Compound  Space group  Case  Functional  Remark  Result
monoclinic Ca2Bi2O5  P2_1/c  point defect V_O, under the most favorable growth conditions for the defect  ML-r2SCAN with HSE06 band edges  further charges may be stable  formation energy for E_F in the middle of the band gap 0.5 eV
glassy La-Ta-Nb-O (cation ratio La:Ta:Nb = 56:30:14)  -  -  ML-r2SCAN+rVV10  a learned potential made the glass  Young's modulus of elasticity 83 GPa
Al0.375Ga0.625As0.5Sb0.5/InxAl1−xP (x = 0.6875) heterojunction on GaSb(001)  -  -  ML-HSE06 + spin-orbit coupling  this method failed a lab check  conduction band step from Al0.375Ga0.625As0.5Sb0.5 to In0.6875Al0.3125P 0.0 eV
trigonal Yb2Mg4Nb9W3O22  P-3m1  -  ML-r²SCAN  -  predicted band gap E_g 0.0 eV